Machine-learning estimates, not calculations

With ML-predicted HSE06, we obtain for the nearest-neighbour configuration of one Cl atom in place of a host P atom and the Ba-on-In substitution in zinc-blende InP a binding energy (positive if they attract) (Fermi level at the conduction band's bottom) of 0.81 eV.
Calculations on the -2 state of Cu_C–V_C pair in SiC (4H) with ML-predicted r2SCAN yield an activation energy for migration of 3.92 eV.
Calculations on substitutional zirconium on the aluminum sublattice beside substitutional gallium on the aluminum sublattice in θ-Al2O3 with ML-estimated HSE06 yield a binding energy (Fermi level at the valence band's top) of 0.02 eV.
Calculations on Cd occupying one Cu site paired with a single Mn interstitial at nearest-neighbour distance in cuprite Cu2O with estimated HSE06 yield a complex binding energy for total charge +1 of 0.72 eV.
Calculations on a nearest-neighbor pair of a Li interstitial and an Al vacancy in wurtzite AlN (P63mc) with ML-estimated HSE06 yield a binding energy of the complex formed via v_Al(-1) + Li_i(+1) → v_Al–Li_i(0) of 2.45 eV.
Calculations on the nearest-neighbour configuration of one Al atom in place of a host Mo atom and the W-on-Mo substitution in molybdenite (MoS2) (P63/mmc) with ML-estimated HSE06 yield a binding energy for E_F pinned at the conduction band's bottom of -0.17 eV.
With surrogate HSE06, we obtain for In on Si's site next to interstitial H in zircon-type HfSiO4 a binding energy (positive if they attract) (In_Si(-1) + H_i(-1) → In_Si–H_i(-2)) of 0.05 eV.
With surrogate HSE06, we obtain for the first-neighbour pair formed by W at a site normally held by B and Ca on the B sublattice in bulk hexagonal BN a binding energy of the neutral pair of 3.37 eV.
With surrogate HSE06, we obtain for the Cl_N-Hf_Ga pair in wurtzite GaN (remark: shallow levels aren't counted) a thermodynamic +3/+1 level above the valence band of 2.39 eV.
Calculations on B on Zr's site next to Sn on Zr's site in monoclinic ZrO2 (P21/c) with ML-predicted HSE06 (remark: shallow levels aren't counted) yield a ε(0/-1) referenced to the valence band edge of 1.04 eV.
Calculations on the Fe_Al-Ta_Al pair in B3 AlAs with surrogate HSE06 yield a binding energy (Fermi level at mid-gap) of 0.67 eV.
Calculations on In occupying one Sc site with Mg occupying one Sc site as its nearest neighbour in bixbyite Sc2O3 with surrogate HSE06 (remark: shallow levels aren't counted) yield a ε(+1/0) − E_V of 0.62 eV.
With surrogate HSE06, we obtain for Nb substituting for Hf next to Ta at a Hf site in monoclinic HfO2 (P21/c) a binding energy of the pair in charge state -1 of 0.14 eV.
With estimated HSE06, we obtain for Ti on Ga's site next to interstitial Ni in beta-Ga2O3 a pair binding energy at total charge +2 of -0.48 eV.
Calculations on one H atom in an interstitial position next to Ni at a site normally held by Mg in rock-salt MgO with ML-HSE06 yield a complex binding energy with E_F at the valence band's top of -0.6 eV.
Calculations on P on Ca's site next to Ta on Ca's site in fluorite CaF2 with surrogate HSE06 yield a fixed-charge binding energy (q = +3) of 0.2 eV.